Estimated by a model fitted to DFT

Q: What does estimated r2SCAN+rVV10 give for InPO4(010) [Cmcm] with a SrZn2As2(10-11) [P-3m1] overlayer?
A: The interface separation energy is 0.73 J m⁻².

Task: estimate the estimated r2SCAN+rVV10 result for Fm-3m YH2(111) on Fd-3m C(110) (remark: this method failed a lab check: work of separation).
Answer: interface separation energy 2.95 J m⁻²